Machine-learning estimates, not calculations

When Na_Sn-Y_Sn in rutile stannic oxide (P4₂/mnm, no. 136) is calculated with ML-HSE06 (remark: shallow levels aren't counted), the (4−/3−) level relative to the valence band maximum is 2.56 eV.
When C on N's site next to In on Al's site in wurtzite AlN (P63mc) is calculated with ML-HSE06, the association energy (energy released on pairing) for Fermi level at the conduction band minimum is 0.16 eV.
We ran ML-HSE06 on Ag_W-Si_W in 2H-tungsten disulphide and found that its association energy (energy released on pairing) for neutral pair from neutral constituents is 0.67 eV.
When Fe_Hf-Sn_Hf in baddeleyite-type hafnium dioxide is calculated with estimated HSE06, the association energy (energy released on pairing) for (Fe_Hf–Sn_Hf) (q = -1) formed from Fe_Hf (q = -1) + Sn_Hf (q = 0) is 0.01 eV.